Surrogate-model predictions

1. film of KCl (100) on PbBr₂ (100): ML-predicted r2SCAN+rVV10 work of separation 0.18 J/m²
2. film of TiGe₂ (010) on GaF₃ (0001): ML-predicted r2SCAN+rVV10 (remark: this method failed a lab check: work of separation) work of separation 1.66 J/m²
3. film of CuSe₂ (010) on HfO₂ (011) (Pbca): ML-predicted r2SCAN+rVV10 (remark: this method failed a lab check: work of separation) work of separation 0.61 J/m²
4. film of MgAg (100) on Li₂O (111): ML-predicted r2SCAN+rVV10 (remark: this method failed a lab check: work of separation) work of separation 0.49 J/m²
5. Fmmm Cs2P3(111) on P63mc CdBr2(0001): ML-predicted r2SCAN+rVV10 work of separation 0.29 J/m²
6. Au (111)–LiGaO₂ (010) (β-NaFeO2 structure) interface: ML-predicted r2SCAN+rVV10 (remark: this method failed a lab check: a work of adhesion's change between two substrates) work of separation 0.85 J/m²
7. film of Pd₂B (010) on NaMgF₃ (010): ML-predicted r2SCAN+rVV10 (remark: this method failed a lab check: work of separation) work of separation 0.54 J/m²
8. film of IrO₂ (100) on Na (110): ML-predicted r2SCAN+rVV10 work of separation 2.35 J/m²
9. Sc (0001)–Co-terminated CoSi (111) (FeSi structure) interface: ML-predicted r2SCAN+rVV10 (remark: this method has passed no lab check, and failed one on pairs that react) work of separation 3.78 J/m²
10. film of V₃B₂ (110) on Ti₂GaN (0001): ML-predicted r2SCAN+rVV10 work of separation 5.76 J/m²
11. film of ZrB₁₂ (100) on Cr₃C (011): ML-predicted r2SCAN+rVV10 work of separation 5.11 J/m²
12. Cd (0001)–PtCoO₂ (011̄2) (delafossite structure) interface: ML-predicted r2SCAN+rVV10 (remark: this method has passed no lab check, and failed one on pairs that react) work of separation 1.44 J/m²
13. film of Ti₂C (100) on AuI (001): ML-predicted r2SCAN+rVV10 (remark: this method failed a lab check: work of separation) work of separation 1.05 J/m²
14. film of WB₂ (0001) on GaGeTe (0001): ML-predicted r2SCAN+rVV10 (remark: this method failed a lab check: work of separation) work of separation 1.37 J/m²
15. I4/mmm WSi2(001) on I-42m Ag2BaGeS4(001): ML-predicted r2SCAN+rVV10 (remark: this method failed a lab check: work of separation) work of separation 1.11 J/m²
16. film of SmRh (110) on SrCO₃ (101): ML-predicted r2SCAN+rVV10 (remark: this method failed a lab check: work of separation) work of separation 1.09 J/m²
17. film of Ta₂GaC (0001) on ZrB₁₂ (100): ML-predicted r2SCAN+rVV10 work of separation 4.92 J/m²
18. film of FeRh (110) on monoclinic MoO₂ (101̄): ML-predicted r2SCAN+rVV10 work of separation 2.01 J/m²
19. I-42d CuInS2(110) on P21/c Sr2B2O5(001): ML-predicted r2SCAN+rVV10 work of separation 1 J/m²
20. Fddd TiGe2(010) on R-3m Bi2Te2S(0001): ML-predicted r2SCAN+rVV10 (remark: this method failed a lab check: work of separation) work of separation 0.45 J/m²
21. film of Pt₂Ge₃ (100) on Bi₂O₂Te (103): ML-predicted r2SCAN+rVV10 (remark: this method failed a lab check: work of separation) work of separation 1.44 J/m²
22. film of InF₃ (101̄4) on FeSi₂ (010): ML-predicted r2SCAN+rVV10 work of separation 1.48 J/m²
23. film of hexagonal C (0001) on PdCoO₂ (011̄2): ML-predicted r2SCAN+rVV10 work of separation 0.41 J/m²
24. film of Hf₂S (101̄2) on Na (110): ML-predicted r2SCAN+rVV10 work of separation 1.15 J/m²
25. film of V (100) on cubic C (100): ML-predicted r2SCAN+rVV10 (remark: this method failed a lab check: work of separation) work of separation 5.06 J/m²
26. Sr (111)–MgCO₃ (101̄4) (calcite structure) interface: ML-predicted r2SCAN+rVV10 (remark: this method failed a lab check: a work of adhesion's change between two substrates) work of separation 0.57 J/m²
27. film of bcc W (100) on NiSb (101̄0): ML-predicted r2SCAN+rVV10 work of separation 3.32 J/m²
28. film of Mo₃B₂ (201) on Cr (110): ML-predicted r2SCAN+rVV10 work of separation 5.06 J/m²
29. film of CoPt (101) on InSb (111)A: ML-predicted r2SCAN+rVV10 (remark: this method failed a lab check: work of separation) work of separation 2.18 J/m²
30. film of β-W (110) on Nb₂Se (001): ML-predicted r2SCAN+rVV10 work of separation 2.95 J/m²
31. film of Ir₄Si₅ (001) on GeSe (100): ML-predicted r2SCAN+rVV10 (remark: this method failed a lab check: work of separation) work of separation 1.18 J/m²
32. Cmcm TiSi2(021) on Pm-3m ScRh3(110): ML-predicted r2SCAN+rVV10 work of separation 5.05 J/m²